Machine-learning estimates for known or invented materials.

According to ML-r²SCAN, Pd5Cu2Si (palladium copper silicide) [P-6m2, hexagonal] has an unscreened plasma frequency of 4.63 eV.
At the ML-r²SCAN level, HfCr3GaCo4Ge2 [P1] shows an unscreened plasma frequency of 1.25 eV.
At the ML-r²SCAN level, Pd3P (palladium phosphide) [Pnma, orthorhombic] shows an unscreened plasma frequency of 3.37 eV.
According to ML-r²SCAN, Cr2PdB2 (chromium palladium boride) [Pnnm, orthorhombic] has an unscreened plasma frequency of 2.03 eV.
At the ML-r²SCAN level, SnPd3 intermetallic [Imm2, orthorhombic] shows an unscreened plasma frequency of 5.03 eV.
According to ML-r²SCAN, V5Ir4Pd intermetallic [P4/mmm, tetragonal] has an unscreened plasma frequency of 5.12 eV.
At the ML-r²SCAN level, Mn2MoZn intermetallic [Fm-3m, cubic] shows an unscreened plasma frequency of 4.21 eV.
At the ML-r2SCAN, from the Fermi surface level, FeTi6Al5 intermetallic [Cmmm, orthorhombic] shows a mean plasma energy ħω_p of 2.22 eV.
At the ML-r²SCAN level, ZrCoCuGe (zirconium cobalt copper germanide) [P63mc, hexagonal] shows an unscreened plasma frequency of 2.15 eV.
According to ML-r²SCAN, MgAl13In2Co5Ru3 [P-3m1, trigonal] has an unscreened plasma frequency of 3.30 eV.
At the ML-r²SCAN level, LiAl2CuPd2Se2 [Pnma, orthorhombic] shows an unscreened plasma frequency of 2.87 eV.
At the ML-r²SCAN level, CuHfTiSe3 (copper hafnium titanium selenide) [P21/m, monoclinic] shows an unscreened plasma frequency of 1.26 eV.